Neural-network predictions for materials that may not exist

## Sc2I2Br (space group C2/m, No. 12)
ML-HSE06 results
predicted VBM–CBM gap: 1.04 eV

## CdO/AlN on GaN(0001)
ML-HSE06 with spin–orbit coupling results
remark: this method failed a lab check
conduction band step from CdO to AlN: 1.72 eV